crystal, space group, theory, K_0 [GPa]
intermetallic NiPd2Sn6, "P-3m1, #164", ML-DFT (r2SCAN), 89
Y6C5Pt, C2/m, ML-DFT (r2SCAN), 119
LiSi3B, "Pnma, #62", ML-DFT (r2SCAN), 93
ZnSr3Si2O8, "P-3m1, #164", ML-DFT (r2SCAN), 115
AgGe, P63/mmc, ML-DFT (LDA), 97
nickel iridium iodide (NiIrI6), "P-31c, #163", ML-r²SCAN+rVV10, 21.0
Ca2Sn8B4Rh15, Cmmm, ML-DFT (r2SCAN), 167
C4H12N4O6, "C2/c, #15", ML-r²SCAN+rVV10, 20.9
TiSn15Te16, Im-3m, ML-r²SCAN+rVV10, 45.9
intermetallic Sc3TaCo2, "P-3m1, #164", ML-DFT (r2SCAN), 103
Ti4SiGeO12, Ccc2, ML-DFT (r2SCAN), 229
magnesium nickel rhodium phosphide (MgNi3Rh3P4), "P-6m2, #187", ML-DFT (r2SCAN), 198
vanadium tantalum boride (V3TaB4), "Fmm2, #42", ML-DFT (r2SCAN), 289
Cu14Ti15Ta3Mg5Y, "P4/mmm, #123", ML-DFT (r2SCAN), 110
C18H18N2O, Pmc21, ML-r²SCAN+rVV10, 12.1
hafnium nickel nitride (Hf8Ni4N), "Imma, #74", ML-DFT (r2SCAN), 155